Estimates for ideal, clean interfaces

With ML-r²SCAN+rVV10, we obtain for cubic GeTe (110) covered by orthorhombic Sc₂S₃ (001) an ideal work of separation (W_sep) of 0.48 J/m^2.
Calculations on orthorhombic Sr₂In₂O₅ (100) covered by fcc Pb (110) with ML-r²SCAN+rVV10 (remark: this method failed a lab check: work of separation) yield an ideal work of separation (W_sep) of 2 J/m^2.
Calculations on monoclinic Pt₆Si₅ (001) covered by cubic Co₂MnSi (111) with ML-r²SCAN+rVV10 yield an ideal work of separation (W_sep) of 4.3 J/m^2.
Calculations on P63/mmc Tm(10-10) on P4/mmm NbRu(111) with ML-r²SCAN+rVV10 yield an ideal work of separation (W_sep) of 4.2 J/m^2.
With ML-r²SCAN+rVV10, we obtain for orthorhombic Ag₂O₃ (010) covered by tetragonal V₅Si₃ (100) (remark: this method failed a lab check: work of separation) an ideal work of separation (W_sep) of 8.21 J/m^2.
With ML-r²SCAN+rVV10, we obtain for the TiAl-ended Ti₃AlN (111)/Sr (001) interface (remark: this method has passed no lab check, and failed one on pairs that react) a separation work of 1.63 J/m^2.
Calculations on rhombohedral CuAlO₂ (01-12) covered by cubic Yb (111) with ML-r²SCAN+rVV10 (remark: this method failed a lab check: work of separation) yield an ideal work of separation (W_sep) of 1.21 J/m^2.
Calculations on cubic InSb (110) covered by hexagonal WC (10-11) with ML-r²SCAN+rVV10 (remark: this method failed a lab check: work of separation) yield an ideal work of separation (W_sep) of 1.95 J/m^2.